Q: What does ML-HSE06 give for the point defect V(S)^{0} in CdK2GeS4 [Pmn21] (S-rich growth conditions)?
A: The formation energy is 2.01 eV.

Q: What does ML-r²SCAN give for the point defect V(Cr)^{0} in Ir3CrSr [Cmcm] (Cr-rich growth conditions)?
A: The formation energy is 2.06 eV.